MgBeSi2C5N8 (space group Pna21) by ML-r2SCAN => predicted band gap volume deformation potential 0.7 eV
Cs2Sc6N2Te7 (space group C2/m, #12) by ML-r2SCAN+rVV10 => predicted band gap volume deformation potential 1.7 eV
Dy4NbCuO10 (space group Pbcn, #60) by ML-r2SCAN (remark: 4f levels left out) => predicted band gap volume deformation potential -0.9 eV
Fr3MnF7 (space group P4/mbm, #127) by ML-r2SCAN+U => predicted band gap volume deformation potential 0.5 eV
GaSiSe (space group R-3m) by ML-r2SCAN+rVV10 => predicted band gap volume deformation potential 1.1 eV
LiErTe2 (space group R-3m, #166) by ML-r2SCAN (remark: 4f levels left out) => predicted band gap volume deformation potential 3.8 eV
Sn3As2S6 (space group P-3, #147) by ML-r2SCAN+rVV10 => predicted band gap volume deformation potential 2.6 eV
HoPtO3 (space group P21/c, #14) by ML-r2SCAN (remark: 4f levels left out) => predicted band gap volume deformation potential -1.0 eV
V3O4 (space group C2, #5) by ML-r2SCAN => predicted band gap volume deformation potential 1.5 eV
BeInAlF6 (space group P312, #149) by ML-r2SCAN => predicted band gap volume deformation potential 4.0 eV
Sr4Ti3MoO12 (space group C2/m, #12) by ML-r2SCAN+U => predicted band gap volume deformation potential 1.4 eV
PbAl2O4 (space group P21) by ML-r2SCAN => predicted band gap volume deformation potential -0.3 eV
CAsOF7 (space group P21/c, #14) by ML-r2SCAN => predicted band gap volume deformation potential -0.5 eV
Sr2Zn2As3 (space group C2/m, #12) by ML-r2SCAN => predicted band gap volume deformation potential -0.6 eV
PtSi3As2 (space group P1, #1) by ML-r2SCAN => predicted band gap volume deformation potential -2.0 eV
Zn2W3O8 (space group P213, #198) by ML-r2SCAN => predicted band gap volume deformation potential 0.0 eV
Ca3MgGaP7 (space group Cm) by ML-r2SCAN => predicted band gap volume deformation potential 0.6 eV
Mn4ZnPb4C2O16 (space group C2, #5) by ML-r2SCAN+U => predicted band gap volume deformation potential 1.3 eV
Co3TeO8 (space group P1, #1) by ML-r2SCAN+U => predicted band gap volume deformation potential 0.8 eV
CaCdGeO4 (space group Cmcm, #63) by ML-r2SCAN => predicted band gap volume deformation potential -3.6 eV
Y2TeWC2O10 (space group P63/mmc, #194) by ML-r2SCAN => predicted band gap volume deformation potential 0.6 eV
CaCuMgF6 (space group P-31c, #163) by ML-r2SCAN => predicted band gap volume deformation potential 0.6 eV
Ba2Ca(TaO4)2 (space group C2/m, #12) by ML-r2SCAN => predicted band gap volume deformation potential -1.0 eV
BeCdTe2 (space group Pmc21) by ML-r2SCAN => predicted band gap volume deformation potential 0.6 eV